Surrogate-model predictions for materials that may not exist.

Task: estimate the ML-r²SCAN+rVV10 result for the (311) face of SnTlBi (space group F-43m, #216).
Answer: surface energy σ 0.44 J/m²